Surrogate-model predictions for possibly hypothetical materials:

With ML-r2SCAN, we obtain for BiScSiO5 (space group Cm) (at 300 K) an isotopically pure lattice thermal conductivity of 3.0 W/(m K).